Machine-learning estimates, not calculations

formula & theory & remark & work of separation [J/m2] \\
\hline
NbP(001)/Al(110) stack & estimated r2SCAN+rVV10 & - & 3.48 \\
TaGe$_2$(0001)/HfS$_2$(0001) stack & estimated r2SCAN+rVV10 & this method failed a lab check: work of separation & 0.76 \\
RuAs$_2$(001)/SrCN$_2$(11-20) stack & estimated r2SCAN+rVV10 & - & 0.95 \\
V(100)/Ba$_3$GeO(010) stack & estimated r2SCAN+rVV10 & this method failed a lab check: work of separation & 1.17 \\
Ce(111) on CaCO3(10−14) (calcite structure) & estimated r2SCAN+rVV10 & this method failed a lab check: a work of adhesion's change between two substrates & 0.93 \\
Pb(111)/IrO$_2$(110) stack & estimated r2SCAN+rVV10 & - & 1.94 \\
TaNi$_3$(001)/Cr$_2$AlC(0001) stack & estimated r2SCAN+rVV10 & - & 5.31 \\
P4/nmm LaCuOS(001) on F-43m GaSb(100) & estimated r2SCAN+rVV10 & - & 1.29 \\
TaRu(110)/OsAl$_2$(001) stack & estimated r2SCAN+rVV10 & this method failed a lab check: work of separation & 3.84 \\
VH$_2$(110)/SiSe$_2$(110) stack & estimated r2SCAN+rVV10 & this method failed a lab check: work of separation & 0.56 \\
Cmcm CaTi2O4(010) on R-3m Ti8C5(01-15) & estimated r2SCAN+rVV10 & - & 3.39 \\
MnIr(112)/InF$_3$(10-14) stack & estimated r2SCAN+rVV10 & this method failed a lab check: work of separation & 1.99 \\
P63/mmc Tb(0001) on P6/mmm YCu5(11-21) & estimated r2SCAN+rVV10 & - & 2.98 \\
AuSn(10-10)/Ge(111) stack & estimated r2SCAN+rVV10 & this method failed a lab check: work of separation & 1.5 \\
YbIn(100)/Rb$_2$HgO$_2$(001) stack & estimated r2SCAN+rVV10 & this method failed a lab check: work of separation & 0.7 \\
NbPd$_3$(001)/SrSnO$_3$(010) stack & estimated r2SCAN+rVV10 & this method failed a lab check: work of separation & 3.83 \\
Nb$_3$B$_4$(101)/RbO(011) stack & estimated r2SCAN+rVV10 & this method failed a lab check: work of separation & 1.69 \\
Na(110)/AcH$_2$(111) stack & estimated r2SCAN+rVV10 & - & 0.6 \\
P63/mmc Hf2S(0001) on I-42d SiO2(101) & estimated r2SCAN+rVV10 & this method failed a lab check: work of separation & 2.97 \\
MgCN$_2$(01-12)/CdP$_2$(110) stack & estimated r2SCAN+rVV10 & - & 0.45 \\
Fd-3m ZrW2(100) on P-3m1 SrMg2As2(0001) & estimated r2SCAN+rVV10 & this method failed a lab check: work of separation & 2.46 \\
FeCo(110)/Co$_2$MnGa(110) stack & estimated r2SCAN+rVV10 & - & 5.26 \\
Ga(010)/NbN(110) interface & estimated r2SCAN+rVV10 & this method has passed no lab check, and failed one on pairs that react & 2.56 \\
Pnma SrZnO2(101) on Fm-3m BaS(100) & estimated r2SCAN+rVV10 & - & 0.74 \\
ScPt$_3$(100)/MgIn$_2$S$_4$(100) stack & estimated r2SCAN+rVV10 & this method failed a lab check: work of separation & 1.9 \\
P21/m ZrTe3(001) on Fm-3m ScS(100) & estimated r2SCAN+rVV10 & - & 0.78 \\
hexagonal NbN(10-11)/BaAg$_5$(0001) stack & estimated r2SCAN+rVV10 & - & 2.33 \\
PbSb$_2$O$_6$(10-11)/Er$_2$O$_2$Se(0001) stack & estimated r2SCAN+rVV10 & - & 1.35 \\
C2/m Ni3Sn4(100) on P42/n Nb3Si(100) & estimated r2SCAN+rVV10 & - & 3.7 \\
P63/mmc Hf(10-10) on C2/c LiTa3O8(110) & estimated r2SCAN+rVV10 & this method failed a lab check: work of separation & 2.73 \\
P6/mmm TiB2(10-12) on P4/mmm FePt(100) & estimated r2SCAN+rVV10 & - & 4.2 \\
Pm-3m HfIr3(100) on Fm-3m Rb2S(110) & estimated r2SCAN+rVV10 & this method failed a lab check: work of separation & 1.49 \\